At the ML-r²SCAN+rVV10 level, amorphous Sr73Sc12Zr9Zn6 oxide (remark: a learned potential made the glass) shows a mass density ρm of 4.5 g/cm^3.

According to ML-r²SCAN+rVV10, amorphous Ga53Al34Sr13 oxynitride with 46% N (remark: a learned potential made the glass) has a mass density ρm of 4.4 g/cm^3.

According to ML-r²SCAN+rVV10, amorphous Si60Nb36Mo4 oxide (remark: a learned potential made the glass) has a mass density ρm of 3.0 g/cm^3.

According to ML-r²SCAN+rVV10, amorphous Al0.46Ti0.41Ta0.13O1.835 (remark: a learned potential made the glass) has a mass density ρm of 4.4 g/cm^3.

According to ML-DFT (r2SCAN), amorphous Co0.5Ga0.2Ni0.2B0.1 (remark: a learned potential made the glass) has a mass density ρm of 8.5 g/cm^3.

At the ML-r²SCAN+rVV10 level, amorphous Ge0.08Se0.06S0.86 (remark: a learned potential made the glass) shows a mass density ρm of 2.3 g/cm^3.

At the ML-r²SCAN+rVV10 level, amorphous Nb0.73Si0.27O2.365 (remark: a learned potential made the glass) shows a mass density ρm of 3.6 g/cm^3.

According to ML-r²SCAN+rVV10, amorphous TaSiOxNy (Ta:Si = 51:49, O:N = 79:21) (remark: a learned potential made the glass) has a mass density ρm of 5.6 g/cm^3.

According to ML-r²SCAN+rVV10, amorphous AlSiOxNy (Al:Si = 56:44, O:N = 57:43) (remark: a learned potential made the glass) has a mass density ρm of 3.0 g/cm^3.

At the ML-r²SCAN+rVV10 level, amorphous Sn0.58W0.36Zn0.06O2.3 (remark: a learned potential made the glass) shows a mass density ρm of 6.4 g/cm^3.

At the ML-r²SCAN+rVV10 level, amorphous HfYLaSiOxNy (Hf:Y:La:Si = 31:29:26:14, O:N = 50:50) (remark: a learned potential made the glass) shows a mass density ρm of 6.7 g/cm^3.

At the ML-r²SCAN+rVV10 level, amorphous Si22Mg78 (remark: a learned potential made the glass) shows a mass density ρm of 2.0 g/cm^3.